Estimates, from a fitted model

Each compound, then its ML-estimated thermal conductivity [W/(m K)]
Hf₉Li₂Si₄ (space group P4/mbm) | 13.7
K₂WCl₆ | 1.23
SrLa₂Mo₄O₁₆ (space group C2/c) | 1.96
Sn₀.₈₈Ca₀.₁₂Te (space group Fm-3m) | 1.34
Na4BeH4Br2O4 | 1.61
Ca(InSe₂)₂ | 1.15
F₄LiLu₀.₄₅Y₀.₅₅ | 4.21
Ba₄Eu₂KCl₁₅ | 1.10
Ag₃NbS₃.₃Te₀.₇ | 0.67
TiCoSb0.85As0.15 | 16.7
Er(InO₂)₃ | 7.9
EuIr₂S₅ | 3.97
PrP5 | 3.44
LuHSeO5 | 2.05
NbCu₃Se₀.₆₈S₃.₃₂ | 2.86
Sr₂TiIrO₆ | 3.91
BeBiClO | 10.8
Ca₃Ir₂O₇ | 4.76
Ta9Ba12O20Br29 | 0.91
Ba(HS)₂ | 2.27
TmSbPd | 3.04